# Machine-learning estimates for known or invented materials

Crystal & Symmetry & Method & Average interband ε₂ between 800 and 2500 nm \\
\hline
tetragonal Ti3PdN & #140 & ML-DFT-r2SCAN & 33.1 \\
orthorhombic Ca3Y7Ge4 & #44 & ML-DFT-r2SCAN & 21.5 \\